{"compound": "(100) Tc5Ge3 surface", "space_group": "F-43m, no. 216", "method": "ML-r²SCAN", "γ_surf [J m⁻²]": 1.7}
{"compound": "(100) CuAl3 surface", "space_group": "P4/mmm, no. 123", "method": "ML-r²SCAN", "γ_surf [J m⁻²]": 1.1}